# A fitted model's guesses for real and hypothetical materials

ML-DFT (r2SCAN) run on tetragonal Ir₄Pt₅ (space group I4/mmm, tetragonal) finished: resistivity at 300 K = 13.7 μΩ cm
ML-HSE06 + SOC run on junction between In₀.₁₈₇₅Al₀.₁₂₅Ga₀.₆₈₇₅As and In₀.₁₈₇₅Al₀.₁₂₅Ga₀.₆₈₇₅P, (001) orientation, at the in-plane lattice constant of In₀.₇₅Al₀.₂₅As (remark: this method failed a lab check) finished: electron barrier from the first layer into the second = 0.31 eV
ML-DFT (r2SCAN) run on tetragonal RbTi₄O₅F (space group P4/mmm, tetragonal) finished: bulk modulus = 138 GPa
ML-DFT (r2SCAN) run on orthorhombic Sr₂Rh₅Bi₄ (space group Fmmm, orthorhombic), neutral strontium vacancy, Sr-rich finished: formation energy = 3.09 eV
ML-r2SCAN+rVV10 with HSE06 band edges run on P63/m Nb3Se4(10-10) on Fm-3m SnTe(100) (remark: this method failed a lab check) finished: electron barrier = 0.20 eV
an ML model of the study of a defect (r2SCAN, against HSE06's band edges, with one trapped carrier's self-interaction removed) run on monoclinic Ga₄TiO₈ (space group C2/m, monoclinic), aluminum in an interstitial position (remark: further charges may be stable) finished: defect's formation energy in mid-gap, under the growth that favours it = -1.86 eV
ML-r2SCAN+rVV10 run on Cu3Au(111) on NaF(110) (rock salt structure) (remark: this method failed a lab check) finished: work of separation = 0.56 J/m²
ML-r2SCAN+rVV10 run on glassy (HfO₂)₀.₉₃₆(La₂O₃)₀.₀₃₂(Ta₂O₅)₀.₀₃₂ (remark: a learned potential made the glass) finished: Young's modulus = 142 GPa